Estimates, from a fitted model

Columns: ML-estimated high-frequency permittivity; ML-estimated bulk modulus B [GPa]; ML-estimated formation enthalpy [eV/atom]
RbDySe2: 5.0, 39.8, -2.0
Mg2N3Cl7: 2.8, 12.1, -1.1
SnCl4: 2.9, 8.1, -1.1
Ti5SrO11: 5.2, 153, -3.3
In2SnO4: 5.0, 108, -1.8
LiTa0.02Nb0.98GeO5: 3.9, 86, -2.5
tetragonal BaGeN2 (I-42d): 5.2, 106, -0.74
Cr2BeS4: 7.7, 100, -1.0
NiH2C2O6: 2.8, 52, -1.3
Cs3Ga2As3: 6.9, 19.9, -0.56
V4SiSnSe10: 11, 58, -0.75
Lu2TeIr2O9: 6.4, 143, -2.1
La4Cr6Hg3Se18: 10, 68, -1.1
Cu1.8Ni0.2O: 6.8, 119, -0.65
ScLiF4: 2.2, 75, -3.9
PAl0.36In0.64: 8, 77, -0.50
GaAlS4: 5.1, 31.2, -0.9
LiSbSe3: 9, 26.6, -0.53
BiNbRbB3O9: 3.5, 47.4, -2.4
LiEuP: 9, 45.4, -1.2
Pb0.74Sn0.26Te: 37, 40.7, -0.35
Ag2K3I2Br3: 3.3, 17.1, -1.3
K2TeS4: 5.0, 16.8, -0.72
AgAsH2O4: 2.9, 43.5, -1.1
Mg3PdS5: 5.9, 59, -1.2
FeV2H12: 5.7, 56, 0.04
Ag4BaS2O9: 3.2, 61, -1.4
monoclinic YB2.6Rh0.4O6 (C2): 3.3, 145, -2.9
CoCl3: 4.4, 23.1, -0.9
Na0.9604MnAg0.0196O2: 4.3, 103, -2.0
PbZr0.28Ti0.72O3: 5.8, 79, -2.6
Sr2BaCl2O2: 3.2, 53, -3.1